compound  space group  functional  result
Ca2SnS4  P21/c  ML-HSE06  electronic contribution to the dielectric constant 5.0
CaAc2O4  Pnma  ML-HSE06, on the structure from r2SCAN  electronic contribution to the dielectric constant 3.8
Ba5CaS6  C2/m  ML-r2SCAN and r2SCAN+rVV10  electronic contribution to the dielectric constant 4.5
BaCoO2  P3121  ML-HSE06  electronic contribution to the dielectric constant 4.0
Na3AlF6  P2_1/c  ML-HSE06  electronic contribution to the dielectric constant 1.9
K2CdGeTe2S2  C2  ML-r2SCAN  electronic part of the relative permittivity at the r²SCAN level 5.3
Co5As5S8O12  Cmcm  ML-PBEsol+U  electronic contribution to the dielectric constant 4.9
Sr6Te5Se  C2/m  ML-r2SCAN and r2SCAN+rVV10  electronic contribution to the dielectric constant 5.3
Mn2Te3O8  C2/c  ML-HSE06  electronic contribution to the dielectric constant 3.9
Ac2Sc3Ag5Te5Se5  P-6c2  ML-r2SCAN and r2SCAN+rVV10  electronic contribution to the dielectric constant 10
YGa2B5O12  Pmna  ML-r2SCAN  electronic contribution to the dielectric constant 3.3
HfTi6Cu4O18  I4/mmm  ML-r2SCAN+U and HSE06  electronic contribution to the dielectric constant 5.7
Ho(OH)2Cl  P2_1/m  ML-r2SCAN  electronic part of the relative permittivity at the r²SCAN level 3.3
Ba3Zn2O9  P-1  ML-HSE06  electronic contribution to the dielectric constant 3.3
Cs2LiCeF6  Fm-3m  ML-r2SCAN+U and HSE06  electronic contribution to the dielectric constant 2.3
Ta2NbAl3O12  P21  ML-r2SCAN  electronic contribution to the dielectric constant 4.5
RbScSe2  R-3m  ML-r2SCAN  electronic part of the relative permittivity at the r²SCAN level 5.7
YSbO4  P21/c  ML-r2SCAN  electronic contribution to the dielectric constant 4.0
La3Ga5O12  Ia-3d  ML-HSE06, on the structure from r2SCANh  ε∞ (HSE06) 3.8
CaInAlS4  Cmcm  ML-HSE06  electronic contribution to the dielectric constant 4.6
LaNdBiClO4  P-1  ML-r2SCAN+U and HSE06  electronic contribution to the dielectric constant 4.0
In2Te5  Cc  ML-r2SCAN and r2SCAN+rVV10  electronic contribution to the dielectric constant 12
Cs3In(PO4)2  C2/m  ML-HSE06  electronic contribution to the dielectric constant 2.7
EuHBr  P4/nmm  ML-HSE06  electronic contribution to the dielectric constant 4.2
Cs2RbI3O12  I41/a  ML-HSE06  electronic contribution to the dielectric constant 2.6
BaNiCuF6  P4_2nm  ML-r2SCAN+U and HSE06  electronic contribution to the dielectric constant 2.4
RbNa2I3  Immm  ML-HSE06  electronic contribution to the dielectric constant 3.0
Er2GeS5  Pbam  ML-r2SCAN  electronic contribution to the dielectric constant 9
K2Rb4Au3Se6  P1  ML-r2SCAN  electronic part of the relative permittivity at the r²SCAN level 5.0
Lu3Sc6CuO14  P3m1  ML-HSE06  electronic contribution to the dielectric constant 4.0
ZnNiMgF6  P-31c  ML-HSE06  electronic contribution to the dielectric constant 2.2
BiRhSe  P2_13  ML-HSE06  electronic contribution to the dielectric constant 23